{"formula": "c-BN (001)/V3Pd interface", "xc": "ML-r2SCAN with HSE06 band edges", "remark": "this method failed a lab check", "electron barrier height [eV]": 3.31}
{"formula": "Lu5Si3 on GaN(10-10)", "xc": "ML-r2SCAN with HSE06 band edges", "remark": "this method failed a lab check", "electron barrier height [eV]": 0.71}
{"formula": "WB2 on 6H-SiC(0001)", "xc": "ML-r2SCAN with HSE06 band edges", "remark": "this method failed a lab check", "electron barrier height [eV]": 0.69}
{"formula": "AlN (000-1)/V4As3 interface", "xc": "ML-r2SCAN with HSE06 band edges", "remark": "this method failed a lab check", "electron barrier height [eV]": 2.76}
{"formula": "β-Ga2O3 (100)/Y5Si3 interface", "xc": "ML-r2SCAN with HSE06 band edges", "remark": "this method failed a lab check", "electron barrier height [eV]": 0.06}
{"formula": "AlGaSb2 (110)/Sc3RuC4 interface", "xc": "ML-r2SCAN with HSE06 band edges", "remark": "this method failed a lab check", "electron barrier height [eV]": 0.32}
{"formula": "AlGaAs2 (110)/PdSn4 interface", "xc": "ML-r2SCAN with HSE06 band edges", "remark": "this method failed a lab check", "electron barrier height [eV]": 1.03}
{"formula": "AuZn on diamond(110)", "xc": "ML-r2SCAN with HSE06 band edges", "remark": "this method failed a lab check", "electron barrier height [eV]": 4.13}
{"formula": "AlGaN2 (000-1)/LaRu2 interface", "xc": "ML-r2SCAN with HSE06 band edges", "remark": "this method failed a lab check", "electron barrier height [eV]": 2.53}
{"formula": "Pt5Ga3 on Cd2SeTe(001)", "xc": "ML-r2SCAN with HSE06 band edges", "remark": "this method failed a lab check", "electron barrier height [eV]": 0.13}
{"formula": "3C-SiC (110)/LaSe interface", "xc": "ML-r2SCAN with HSE06 band edges", "remark": "this method failed a lab check", "electron barrier height [eV]": 0.79}
{"formula": "ZnO (0001)/Co2Si interface", "xc": "ML-r2SCAN with HSE06 band edges", "remark": "this method failed a lab check", "electron barrier height [eV]": -0.58}
{"formula": "Ge (100)/Co2B interface", "xc": "ML-r2SCAN with HSE06 band edges", "remark": "this method failed a lab check", "electron barrier height [eV]": 0.58}
{"formula": "Ga2AsSb (001)/PdH interface", "xc": "ML-r2SCAN with HSE06 band edges", "remark": "this method failed a lab check", "electron barrier height [eV]": 0.14}
{"formula": "c-BN (110)/Mo5Si3 interface", "xc": "ML-r2SCAN with HSE06 band edges", "remark": "this method failed a lab check", "electron barrier height [eV]": 2.96}
{"formula": "InP (100)/VAu2 interface", "xc": "ML-r2SCAN with HSE06 band edges", "remark": "this method failed a lab check", "electron barrier height [eV]": 0.41}
{"formula": "AlSb (001)/Ti3Ir interface", "xc": "ML-r2SCAN with HSE06 band edges", "remark": "this method failed a lab check", "electron barrier height [eV]": 0.97}
{"formula": "β-Ga2O3 (010)/Ti3Ga interface", "xc": "ML-r2SCAN with HSE06 band edges", "remark": "this method failed a lab check", "electron barrier height [eV]": 0.09}
{"formula": "H-terminated diamond (110)/Al interface", "xc": "ML-r2SCAN with HSE06 band edges", "remark": "this method failed a lab check", "electron barrier height [eV]": 4.91}
{"formula": "N-terminated diamond (100)/Co2Si interface", "xc": "ML-r2SCAN with HSE06 band edges", "remark": "this method failed a lab check", "electron barrier height [eV]": 3.18}
{"formula": "Ge (111)/Ti3Pt interface", "xc": "ML-r2SCAN with HSE06 band edges", "remark": "this method failed a lab check", "electron barrier height [eV]": 0.44}
{"formula": "6H-SiC (000-1)/RhO2 interface", "xc": "ML-r2SCAN with HSE06 band edges", "remark": "this method failed a lab check", "electron barrier height [eV]": 1.98}
{"formula": "6H-SiC (0001)/LaPb3 interface", "xc": "ML-r2SCAN with HSE06 band edges", "remark": "this method failed a lab check", "electron barrier height [eV]": 1.11}
{"formula": "Ga2AsSb (110)/YSb interface", "xc": "ML-r2SCAN with HSE06 band edges", "remark": "this method failed a lab check", "electron barrier height [eV]": 0.21}
{"formula": "Cd2SeTe (001)/V3Rh interface", "xc": "ML-r2SCAN with HSE06 band edges", "remark": "this method failed a lab check", "electron barrier height [eV]": 0.07}
{"formula": "Lu3Si5 on AlN(0001)", "xc": "ML-r2SCAN with HSE06 band edges", "remark": "this method failed a lab check", "electron barrier height [eV]": 2.66}
{"formula": "Ga2AsSb (001)/Mo3Ga interface", "xc": "ML-r2SCAN with HSE06 band edges", "remark": "this method failed a lab check", "electron barrier height [eV]": 0.16}
{"formula": "Ti2AlN on CdSe(000-1)", "xc": "ML-r2SCAN with HSE06 band edges", "remark": "this method failed a lab check", "electron barrier height [eV]": -0.06}
{"formula": "c-BN (001)/Sn interface", "xc": "ML-r2SCAN with HSE06 band edges", "remark": "this method failed a lab check", "electron barrier height [eV]": 3.26}
{"formula": "SiGe (100)/Er2Pt interface", "xc": "ML-r2SCAN with HSE06 band edges", "remark": "this method failed a lab check; 4f levels left out", "electron barrier height [eV]": 0.32}
{"formula": "Si (100)/Re2P interface", "xc": "ML-r2SCAN with HSE06 band edges", "remark": "this method failed a lab check", "electron barrier height [eV]": 0.54}
{"formula": "ScPd3 on ZnO(0001)", "xc": "ML-r2SCAN with HSE06 band edges", "remark": "this method failed a lab check", "electron barrier height [eV]": -0.61}